Surrogate-model predictions for known or invented materials (not calculations):

Crystal	Space group	Functional	Remark	Result
TiCu on GaP(001)	-	ML-r²SCAN with HSE06 band edges	this method failed a lab check	barrier height ΦBn 1.06 eV
CaSO4	P3_121, trigonal	ML-HSE06, on the structure from r²SCAN	-	ion-clamped dielectric constant from the HSE06 hybrid functional 2.45